# Approximate values from a learned model for possibly hypothetical materials (not calculations)

| Compound | Symmetry | Method | Distance to the next valence band [eV] |
|---|---|---|---|
| LaYCu₂S₂Te₂ | P4mm, no. 99 | ML-r2SCAN | 0.02 |
| Li₃Zn₂PaS₆ | C2/m, no. 12 | ML-r2SCAN | 0.09 |
| Cd₂HgF₆ | Immm, no. 71 | ML-r2SCAN | 0.03 |
| Tl₂SnH₆ | P3̄m1, no. 164 | ML-r2SCAN | 0.63 |
| Na₂AuPO₄ | I4̄, no. 82 | ML-r2SCAN | 0.93 |
| RbK₃Te₂ | C2/m, no. 12 | ML-r2SCAN+rVV10 | 0.00 |
| Tl2Cu2TiS4 | P42/mcm | ML-r2SCAN | 0.04 |
| CaGa₄Te₇ | Pmn2₁, no. 31 | ML-r2SCAN+rVV10 | 0.00 |
| Ba2TeS | P63/mmc | ML-r2SCAN+rVV10 | 0.00 |
| CsLi6TaO6 | R-3m | ML-r2SCAN | 0.12 |
| H₈S₅N₁₂O₉ | P1̄, no. 2 | ML-r2SCAN+rVV10 | 0.02 |
| Cs₄Pb₉ | Fddd, no. 70 | ML-r2SCAN | 0.12 |
| AsCl₃F₆ | P1̄, no. 2 | ML-r2SCAN+rVV10 | 0.02 |
| Rb₃CeSc₂Se₆ | C2/m, no. 12 | ML-r2SCAN+rVV10 | 1.23 |
| Ag₂TiSe₅ | P2₁/c, no. 14 | ML-r2SCAN+rVV10 | 0.01 |
| Ca₃In₂Ge₃Te₁₂ | Ia3̄d, no. 230 | ML-r2SCAN | 0.00 |
| CsK₃Rb₂V₃S₃O₆ | P3̄m1, no. 164 | ML-r2SCAN+rVV10 | 0.24 |
| Cu₂In₂SnS₆ | Cc, no. 9 | ML-r2SCAN | 0.00 |
| BaInCuS₃ | Cmcm, no. 63 | ML-r2SCAN | 0.01 |
| BiLa₃(BO₃)₄ | R32, no. 155 | ML-r2SCAN | 0.65 |
| Rb₂PbI₄ | Cmmm, no. 65 | ML-r2SCAN+rVV10 | 0.42 |
| BaBeGeTe₄ | Ama2, no. 40 | ML-r2SCAN+rVV10 | 0.02 |
| U₃SBr₃Cl₄ | P2₁, no. 4 | ML-r2SCAN+rVV10 | 0.00 |
| C2H6NO4RbS2 | P21/c | ML-r2SCAN+rVV10 | 0.00 |